Machine-learning estimates, not calculations

We ran estimated r2SCAN+rVV10 on a rhombohedral NiS(10-11)/β′-NbRu(101) junction and found that its work per unit area to separate the interface into two free surfaces is 3.5 J/m^2. We ran estimated r2SCAN+rVV10 on Fd-3m NdPt2(110) on I4/mmm Na2HgO2(110) (remark: this method failed a lab check: work of separation) and found that its work per unit area to separate the interface into two free surfaces is 2.04 J/m^2. We ran estimated r2SCAN+rVV10 on a trigonal Mg4Ta2O9(0001)/cubic GaSb(111)B junction and found that its work per unit area to separate the interface into two free surfaces is 1.01 J/m^2. We ran estimated r2SCAN+rVV10 on a hexagonal V2AlC(0001)/rhombohedral RbYS2(11-20) junction (remark: this method failed a lab check: work of separation) and found that its work per unit area to separate the interface into two free surfaces is 1.65 J/m^2.